ML-r²SCAN shifted to the HSE06 gap gives AgGe(IO3)3 (P-1) a threshold energy for direct absorption of 1 per micrometer of 3.98 eV.
ML-r²SCAN gives Sr₂Cu₂CaO₂S₂ (I4/mmm, No. 139) a centroid of the phonon DOS of 199 cm^-1.